# Machine-learning estimates for possibly hypothetical materials

ML-r2SCAN run on Cr3Ni3Al (I4/mmm) finished: largest atomic moment = 2.69 μB